Machine-learning estimates, not calculations

At the surrogate r²SCAN+rVV10 level, the Cu (001)–KBr (001) interface (remark: this method failed a lab check: a work of adhesion's change between two substrates) shows a work of separation W_sep of 0.4 J m⁻².
According to surrogate r²SCAN+rVV10, the Ba (110)–WB (110) interface (remark: this method has passed no lab check, and failed one on pairs that react) has a work of separation W_sep of 2 J m⁻².
According to surrogate r²SCAN+rVV10, Ti5Al2C3 (0001) grown on TbAs (100) has a work of separation W_sep of 2.5 J m⁻².
At the surrogate r²SCAN+rVV10 level, PtSn (10-10) grown on Fe (110) shows a work of separation W_sep of 2.9 J m⁻².
At the surrogate r²SCAN+rVV10 level, Imm2 Cu2GeTe3(010) on I4/mmm Ca4As2O(101) (remark: this method failed a lab check: work of separation) shows a work of separation W_sep of 0.9 J m⁻².
According to surrogate r²SCAN+rVV10, KF (100) grown on SnF3 (100) has a work of separation W_sep of 0.3 J m⁻².
At the surrogate r²SCAN+rVV10 level, BAs (111)A grown on Si (111) shows a work of separation W_sep of 2.5 J m⁻².
According to surrogate r²SCAN+rVV10, Cr2AlC (0001) grown on FeNi3 (100) has a work of separation W_sep of 6.2 J m⁻².
At the surrogate r²SCAN+rVV10 level, P4/nmm BaHI(001) on Pnnm OsSb2(101) shows a work of separation W_sep of 0.5 J m⁻².
At the surrogate r²SCAN+rVV10 level, the TiAl (101)–N-terminated ε-TaN-structured TaN (11−21) interface (remark: this method has passed no lab check, and failed one on pairs that react) shows a work of separation W_sep of 3.5 J m⁻².
According to surrogate r²SCAN+rVV10, Im-3m V(100) on Fm-3m NiO(100) (remark: this method failed a lab check: work of separation) has a work of separation W_sep of 2.9 J m⁻².
At the surrogate r²SCAN+rVV10 level, Im-3m Nb(110) on Fd-3m YIr2(100) shows a work of separation W_sep of 4.3 J m⁻².
According to surrogate r²SCAN+rVV10, CuAl2 (101) grown on Pt2Si (100) has a work of separation W_sep of 3.1 J m⁻².
According to surrogate r²SCAN+rVV10, MoC (10-10) grown on YSi (111) has a work of separation W_sep of 3.3 J m⁻².
According to surrogate r²SCAN+rVV10, Fe (110) grown on MnPS3 (001) (remark: this method failed a lab check: work of separation) has a work of separation W_sep of 1.7 J m⁻².
According to surrogate r²SCAN+rVV10, YB4 (100) grown on ThNi2 (10-11) has a work of separation W_sep of 2.7 J m⁻².
According to surrogate r²SCAN+rVV10, ThNi2 (10-10) grown on GeSe (100) (remark: this method failed a lab check: work of separation) has a work of separation W_sep of 2.5 J m⁻².
According to surrogate r²SCAN+rVV10, ZnWO4 (010) grown on Ca2Ge (001) has a work of separation W_sep of 1.5 J m⁻².
At the surrogate r²SCAN+rVV10 level, Ba3SnO (100) grown on Nd2O2Se (01-11) (remark: this method failed a lab check: work of separation) shows a work of separation W_sep of 1 J m⁻².
At the surrogate r²SCAN+rVV10 level, P4/nmm ThOTe(001) on I4/mmm PbF4(001) shows a work of separation W_sep of 1.6 J m⁻².
According to surrogate r²SCAN+rVV10, Zn (0001) grown on RbLuO2 (0001) (remark: this method failed a lab check: work of separation) has a work of separation W_sep of 0.4 J m⁻².
According to surrogate r²SCAN+rVV10, Pm-3m LuMg(110) on Cmc21 Y3GaO6(110) (remark: this method failed a lab check: work of separation) has a work of separation W_sep of 2.5 J m⁻².
At the surrogate r²SCAN+rVV10 level, HfC (100) grown on Hf2Si (001) shows a work of separation W_sep of 3.7 J m⁻².
At the surrogate r²SCAN+rVV10 level, NbSi2 (0001) grown on WS2 (0001) (remark: this method failed a lab check: work of separation) shows a work of separation W_sep of 0.7 J m⁻².
According to surrogate r²SCAN+rVV10, ZrW2 (110) grown on SrPd2 (100) has a work of separation W_sep of 3.7 J m⁻².
At the surrogate r²SCAN+rVV10 level, P4/mmm PdHg(101) on Pnma CuSbS2(001) (remark: this method failed a lab check: work of separation) shows a work of separation W_sep of 1 J m⁻².
According to surrogate r²SCAN+rVV10, Ir (110) grown on HfS3 (001) (remark: this method failed a lab check: work of separation) has a work of separation W_sep of 1.8 J m⁻².
At the surrogate r²SCAN+rVV10 level, PdHg (110) grown on hexagonal NbN (10-12) shows a work of separation W_sep of 2.9 J m⁻².
According to surrogate r²SCAN+rVV10, Pmmn Cu3Sn(100) on Fm-3m Ca(110) has a work of separation W_sep of 1.9 J m⁻².
According to surrogate r²SCAN+rVV10, P213 CoSi(100) on I-42d CdGeAs2(101) (remark: this method failed a lab check: work of separation) has a work of separation W_sep of 1.4 J m⁻².
At the surrogate r²SCAN+rVV10 level, Pm-3m TbMg(100) on R-3m KSmS2(10-14) (remark: this method failed a lab check: work of separation) shows a work of separation W_sep of 1.4 J m⁻².
According to surrogate r²SCAN+rVV10, HfRu (100) grown on Cu2ZnSiTe4 (001) (remark: this method failed a lab check: work of separation) has a work of separation W_sep of 2.4 J m⁻².